Estimates, from a fitted model

Columns: ML-estimated static dielectric constant; ML-estimated shear modulus G [GPa]; ML-estimated Debye temperature θ_D [kelvins]; ML-estimated thermal conductivity [W/(m K)]; ML-estimated melting point [K]
lead iodide PbI 26.5 7.9 105 1.6 670
zirconium zinc nitride ZrZnN₂ 35.2 88 491 7.4 2000
HoRbP₂H₄O₉ 6.6 21.1 344 1.1 950
I4/m Ba₂TbNbCe₀.₀₀₄₅Dy₀.₀₁₃₅O₆.₀₃₆ 40.0 71 407 2.4 2600
Tb2Ru2O7 16.4 84 475 3.9 2000
lead tin titanium oxide PbSn₀.₉Ti₀.₁O₃ 82 55 341 2.3 1400
WMoBiNaO₈ 25.8 31.9 289 1.4 1200
Ba₂In₀.₁Y₀.₉PHf₀.₀₁₆O₆.₀₃₂ 16.1 63 445 2.5 2200
Sn0.7125Ge0.2375Se 30.8 16.6 190 0.9 880
sodium barium vanadium oxide NaBaVO₄ 11.4 28.2 340 2.0 1500
Gd₂SiO₇C 11.9 57 449 2.3 1700
nickel niobium selenide Ni₀.₉₉Nb₀.₀₁Se 19.4 35.0 281 10 1300
HoSr₄B₃O₁₀ 10.5 40.6 408 1.6 1800
calcium niobium neodymium oxide Ca₃Nb₃NdO₁₂ 28.5 63 478 1.3 1900
europium lanthanum sulfide Eu₃La₅S₁₂ 18.3 32.6 269 1.4 1800
Sr0.06Ca3.94NdB3O10 10.8 43.4 497 2.0 1800
I4₁md Na₈TeN₂ 11.2 18.3 308 1.7 930
Sr₂Si₃IrO₁₀ 7.6 47.6 444 2.5 1600
europium nickel oxide Eu₂NiO₄ 16.1 61 369 4.2 1900
Ba1.96Sr0.04NbInMo0.02O6.06 31.5 83 454 3.6 2300
SrBr₂O₆ 6.9 16.2 257 1.6 780
samarium lanthanum oxide SmLaO₃ 28.1 62 388 2.1 2500
sodium magnesium titanium selenide Na₂MgTiSe₄ 18.7 17.3 236 0.9 1100
barium neodymium tantalum oxide Ba₂NdTaO₆ 38.9 59 355 2.0 2700
PrNbO4 19.3 51 391 2.8 2000
manganese zinc iron oxide Mn₀.₈₆ZnFe₀.₁₄O₃ 21.4 73 525 3.4 1500
vanadium platinum sulfide V₂PtS₇ 13.6 23.5 267 9 1100
ZnSr₂Si₂S₇ 8.8 23.3 314 1.2 1400
CuCa₂Ge₂O₇ 11.5 27.0 367 3.1 1600
InRb₃I₂O₈ 8.9 17.6 228 0.8 1000
LuH₃C₂O₅ 6.5 20.4 333 2.1 800
Ga0.94Al0.06S 9.0 20.9 253 7.6 1200